Machine-learning estimates for materials that may not exist

amorphous Si35Te65 / ML-r2SCAN+D3 (remark: a learned potential made the glass) / formation energy 0.01 eV/atom
cubic silver tantalum telluride Ag3TaTe4 [P-43m, cubic], (100) surface plane, from the bulk band edges / ML-r2SCAN+rVV10 / ionization potential 4.38 eV
C49 TiGe2, diffusion of interstitial Ge, path: the easiest / ML-r2SCAN on a learned potential's paths / migration barrier 0.34 eV
trigonal Sc-Hf-Mo-Ru compound Sc2HfMoRu4 [P-3m1, trigonal] / ML-PBEsol / bulk modulus 204 GPa
trigonal ReOF [P3m1, trigonal] / ML-r2SCAN+U+rVV10 / hole mass 2.72 m_e
orthorhombic barium zinc lead oxide BaZn4PbO6 [Cmc21, orthorhombic] / ML-PBE0 (remark: without LO-TO splitting) / highest zone-center phonon frequency 632 cm⁻¹
tetragonal manganese chromium fluoride MnCr2F8 [I-42m, tetragonal] / ML-r2SCAN+U (remark: without LO-TO splitting) / highest zone-center phonon frequency 608 cm⁻¹
MgZrBi4 [Pmmn] / ML-r2SCAN+rVV10, quasi-harmonic to first order / mean linear thermal expansion at 300 K by r2SCAN 15.3 10⁻⁶/K
monoclinic MgCa(O2)2 [C2, monoclinic], (201) surface plane / ML-r2SCAN / surface energy 0.90 J/m²
hexagonal ZnCr2In10Ge6C [P63/mmc, hexagonal], Zn vacancy diffusion, path: the easiest / ML-r2SCAN on a learned potential's paths / migration barrier 1.28 eV
monoclinic zinc tantalum oxide ZnTa2O6 [C2, monoclinic], Zn interstitial (Zn_i) / ML-HSE06 (remark: further charges may be stable) / transition level above valence band (+1/0) 4.24 eV
hexagonal potassium barium silicide K3BaSi8 [P6/mmm, hexagonal], Si–Ba exchange defect, charge: 0 / ML-r2SCAN / energy to exchange two nearby atoms 3.70 eV
TiZr4C5 [I4/mmm], (110) surface / ML-PBEsol / work function 4.22 eV
triclinic yttrium bismuth oxide Y3BiO7 [P-1, triclinic], Bi–Y exchange defect, charge: 0 / ML-r2SCAN / energy to exchange two nearby atoms 0.95 eV
monoclinic sodium calcium bismuth oxide Na2Ca3BiO6 [C2/m, monoclinic] / ML-r2SCAN / estimated band gap 0.00 eV
hexagonal La6Si2Te3S [P-6m2, hexagonal] / ML-HSE06 / estimated band gap 0.00 eV
orthorhombic Y3Ge4(001) grown on cubic BN(100) / ML-r2SCAN+rVV10 (remark: this method failed a lab check) / work of separation 2.46 J/m²
monoclinic copper rhodium selenide Cu2RhSe4 [P2/m, monoclinic] / ML-r2SCAN / estimated band gap 0.00 eV
monoclinic Na2Ni2B12O21 [C2/c, monoclinic], temperature: 300 K / ML-r2SCAN+U / isotopically pure lattice thermal conductivity 2.02 W/(m K)
monoclinic barium chromium iron sulfide BaCr6Fe4S14 [C2/m, monoclinic] / ML-r2SCAN+rVV10 / mean electron effective mass 5.5 electron masses
monoclinic SbON [P21/c, monoclinic] / ML-r2SCAN / mean linear thermal expansion at 300 K 11.8 ppm/K
hexagonal Ba3(AlO3)P [P63/mmc, hexagonal], O-on-P antisite (O_P) / ML-HSE06 (remark: further charges may be stable) / transition level above valence band (0/-1) 1.91 eV
monoclinic titanium tin oxide TiSnO4 [Cm, monoclinic], N substitutional on O (N_O) / ML-HSE06 (remark: further charges may be stable) / transition level above valence band (+1/0) 0.60 eV
TcIr/Al2O3 stack / ML-r2SCAN (remark: a learned potential made the glass; this method failed a lab check) / effective work function 4.63 eV